intermetallic YSc in #8 was studied in ML-r²SCAN, where its product of electrical resistivity ρ and carrier mean free path λ equals 30.6 ×10⁻¹⁶ Ω m². Sr5CaPb2O8 in I-42m was studied in ML-r2SCAN+U shifted to the HSE06 gap, where its absorption threshold for vertical transitions at α = 1 μm⁻¹ equals 2.86 eV.